Surrogate-model predictions

Within ML-predicted r2SCAN+rVV10, wolframite-type magnesium tungstate (010) with a tin(100) overlayer (remark: this method failed a lab check: a work of adhesion's change between two substrates) is found to have a work of separation of 0.37 J/m².

the orthorhombic nickel germanide (001)/face-centered cubic thorium(100) interface was studied in ML-predicted r2SCAN+rVV10, where its work of separation equals 3.33 J/m².

the H-phase Ti2AlN(0001)/tetragonal VNi3(001) interface was studied in ML-predicted r2SCAN+rVV10, where its work of separation equals 5.8 J/m².

Within ML-predicted r2SCAN+rVV10, Fd-3m YRh2(100) on Pnna GeAsSe(001) (remark: this method failed a lab check: work of separation) is found to have a work of separation of 1.71 J/m².

the monoclinic niobium ditelluride (20-1)/orthorhombic Zr3AlN(021) interface was studied in ML-predicted r2SCAN+rVV10, where its work of separation equals 1.77 J/m².

the trigonal germanium dioxide (10-11)/rhombohedral aluminum fluoride (11-20) interface was studied in ML-predicted r2SCAN+rVV10, where its work of separation equals 1.01 J/m².

the hexagonal nickel antimonide (10-10)/face-centered cubic gold(111) interface was studied in ML-predicted r2SCAN+rVV10, where its work of separation equals 1.5 J/m².

the orthorhombic perovskite SrNbO3(010)/MgCu2-type ScNi2(111) interface was studied in ML-predicted r2SCAN+rVV10, where its work of separation equals 2.77 J/m².

Within ML-predicted r2SCAN+rVV10, the cubic cesium auride (110)/orthorhombic perovskite barium metaplumbate (001) interface is found to have a work of separation of 0.94 J/m².

Pm-3m SrTiO3(110) on Pnma YF3(010) was studied in ML-predicted r2SCAN+rVV10, where its work of separation equals 1.32 J/m².

the orthorhombic ZrPtGe(001)/monoclinic magnesium metagermanate (11-1) interface was studied in ML-predicted r2SCAN+rVV10 (remark: this method failed a lab check: work of separation), where its work of separation equals 1.92 J/m².

Within ML-predicted r2SCAN+rVV10, the hexagonal zinc oxide (11-20)/cubic iron disulfide (100) interface is found to have a work of separation of 1.89 J/m².

Within ML-predicted r2SCAN+rVV10, the trigonal CaMg2As2(0001)/hexagonal zinc sulfide (0001)A interface is found to have a work of separation of 0.46 J/m².

the cubic silicon(110)/rhombohedral RbNdO2(10-14) interface was studied in ML-predicted r2SCAN+rVV10, where its work of separation equals 0.91 J/m².

P-6m2 ZrTe(10-11) on P-6m2 TaN(11-20) was studied in ML-predicted r2SCAN+rVV10, where its work of separation equals 3.75 J/m².

Within ML-predicted r2SCAN+rVV10, the ζ-Fe2N-type ditungsten carbide (010)/brownmillerite dicalcium aluminate (010) interface (remark: this method failed a lab check: work of separation) is found to have a work of separation of 2.41 J/m².

Within ML-predicted r2SCAN+rVV10, I4/mcm Fe2B(101) on P63/mmc LaSeF(10-10) (remark: this method failed a lab check: work of separation) is found to have a work of separation of 0.75 J/m².

R-3m CuCrO2(1-102) on I4/mcm Ba3TiS5(001) was studied in ML-predicted r2SCAN+rVV10, where its work of separation equals 1.04 J/m².

the cubic gallium arsenide (110)/cubic cesium lead bromide (100) interface was studied in ML-predicted r2SCAN+rVV10, where its work of separation equals 0.51 J/m².

the rhombohedral barium hexafluorosilicate (10-10)/cubic cesium hexachloroplatinate (100) interface was studied in ML-predicted r2SCAN+rVV10, where its work of separation equals 0.36 J/m².

the orthorhombic Pd2B(101)/MgCu2-type ZrW2(100) interface was studied in ML-predicted r2SCAN+rVV10, where its work of separation equals 4.58 J/m².

Within ML-predicted r2SCAN+rVV10, the CsCl-type TiRe(110)/corundum-type chromia(01-12) interface (remark: this method failed a lab check: work of separation) is found to have a work of separation of 3.33 J/m².

Within ML-predicted r2SCAN+rVV10, the monoclinic Pt3Si(11-1)/hexagonal tantalum disilicide (10-10) interface is found to have a work of separation of 3.9 J/m².

the α-Li3N(11-20)/wurtzite-kesterite Ag2ZnSiS4(010) interface was studied in ML-predicted r2SCAN+rVV10, where its work of separation equals 1.57 J/m².